According to ML-r2SCAN, NdYZnCuPO3 [P4bm] has a hole mass of 0.53 m_e.
At the ML-r2SCAN level, NdYSc2O6 [R3] shows a hole mass of 3.21 m_e.
According to ML-HSE06 with spin-orbit coupling where it matters, averaged at 300 K, over all directions, CsVSe2 [P-1] (carriers: holes) has a mean hole mass in HSE06 of 5.1 mₑ.
At the ML-r2SCAN level, TlPrMo2O8 [P4/nnc] shows a hole mass of 2.45 m_e.
According to ML-HSE06 with spin-orbit coupling where it matters, averaged at 300 K, over all directions, SrHfN2 [P4/nmm] has a mean hole mass in HSE06 of 0.71 mₑ.
According to ML-r2SCAN, Yb2Te4SeO14 [P-1] has a hole mass of 8.5 m_e.
According to ML-r2SCAN+U, K6Na3V2MoF18 [R-3m] has a hole mass of 24.9 m_e.
At the ML-r2SCAN+rVV10 level, C7H6N4Se3 [P21] shows a hole mass of 3.6 m_e.
At the ML-r2SCAN+rVV10 level, Ge2SiS4 [P21/c] shows a hole mass of 1.73 m_e.
According to ML-r2SCAN+rVV10, Cs4Li3CuBr24 [P-4m2] has a hole mass of 2.83 m_e.
At the ML-r2SCAN level, LiSrLaSe3 [Pnma] shows a hole mass of 1.24 m_e.
According to ML-r2SCAN+U+rVV10, SrMnCl4 [I41/amd] has a hole mass of 5.2 m_e.